Machine-learning estimates, not calculations

According to estimated r2SCAN+rVV10, P6/mmm ScB2(11-20) on I41/a HfGeO4(103) (remark: this method failed a lab check: work of separation) has a work of separation of 2.81 J/m².
According to estimated r2SCAN+rVV10, I4/mcm Ir3Si (001)/Fm-3m Rb2TeCl6 (100) (remark: this method failed a lab check: work of separation) has a work of separation of 0.44 J/m².
According to estimated r2SCAN+rVV10, Cmcm TaB(010) on Im-3m W(111) has a work of separation of 5.54 J/m².
According to estimated r2SCAN+rVV10, P63mc CdS (11-20)/R-3m RbLuO2 (10-14) has a work of separation of 0.68 J/m².
According to estimated r2SCAN+rVV10, R-3m Th3N4 (0001)/P-3m1 MgBe2N2 (0001) has a work of separation of 0.83 J/m².
At the estimated r2SCAN+rVV10 level, Fm-3m Ir (110)/P6/mmm ScB2 (0001) shows a work of separation of 5.76 J/m².
According to estimated r2SCAN+rVV10, I4/mcm Fe2B (001)/Pnnm CuSe2 (010) has a work of separation of 2.58 J/m².
According to estimated r2SCAN+rVV10, Fm-3m RbF(100) on Imma Zn2SnO4(001) [spinel (100)] has a work of separation of 0.74 J/m².
According to estimated r2SCAN+rVV10, Pm-3m VTc (100)/Pm-3m BaSnO3 (100) (remark: this method failed a lab check: work of separation) has a work of separation of 3.98 J/m².
At the estimated r2SCAN+rVV10 level, a film of TiN (001) on BeO (10−10) (remark: this method failed a lab check: a work of adhesion's change between two substrates) shows a work of separation of 0.74 J/m².
At the estimated r2SCAN+rVV10 level, P2/c LuTaO4 (010)/P63/mmc BN (0001) shows a work of separation of 0.34 J/m².
According to estimated r2SCAN+rVV10, Pm-3m CoAl (100)/P42/mnm Ti2N (111) has a work of separation of 5.91 J/m².
At the estimated r2SCAN+rVV10 level, P63/mmc Pt2B (0001)/P21/m ZrS3 (001) (remark: this method failed a lab check: work of separation) shows a work of separation of 1.18 J/m².
At the estimated r2SCAN+rVV10 level, Pnma TiSi(110) on Pnma Ca2Ge(001) (remark: this method failed a lab check: work of separation) shows a work of separation of 1.86 J/m².
At the estimated r2SCAN+rVV10 level, I4/mmm ZrH2 (112)/Fm-3m Al (110) shows a work of separation of 2.01 J/m².
According to estimated r2SCAN+rVV10, P42/mnm ZnF2 (101)/R-3 NaBiO3 (0001) has a work of separation of 0.44 J/m².
At the estimated r2SCAN+rVV10 level, R3c BiAlO3 (11-20)/Cmc21 SrBi2Ta2O9 (100) shows a work of separation of 1.39 J/m².
According to estimated r2SCAN+rVV10, R32 Ni3Se2(10-11) on F-43m GaN(110) (remark: this method failed a lab check: work of separation) has a work of separation of 0.89 J/m².
According to estimated r2SCAN+rVV10, Fm-3m RbH (110)/Fm-3m NaBr (100) has a work of separation of 0.36 J/m².
At the estimated r2SCAN+rVV10 level, Fd-3m LaRh2 (111)/P-3m1 Co2AlSi2 (11-20) shows a work of separation of 2.75 J/m².
At the estimated r2SCAN+rVV10 level, R-3m Al4C3 (0001)/I41/amd YPO4 (110) shows a work of separation of 1 J/m².
According to estimated r2SCAN+rVV10, P-4m2 InGaSb2 (100) [zincblende (110)]/I-42d ZnSiAs2 (110) has a work of separation of 0.74 J/m².
At the estimated r2SCAN+rVV10 level, Fdd2 Ba3P4(010) on P42/mmc PtS(110) shows a work of separation of 1.64 J/m².
At the estimated r2SCAN+rVV10 level, Ce(111) on CoO-ended PtCoO2(01−11) (delafossite structure) (remark: this method has passed no lab check, and failed one on pairs that react) shows a work of separation of 4.05 J/m².